These calculated values have been blurred a little, so none is exact

monoclinic HfO2 [P21/c], In on Hf's site next to La on Hf's site
functional: approximate HSE06
remark: the host may rearrange around In_Hf–La_Hf(+2); the host may rearrange around In_Hf–La_Hf(+1); a lower state of In_Hf–La_Hf(+1) may be missing
(+2/+1) defect level below the bottom of the conduction band: 5.27 eV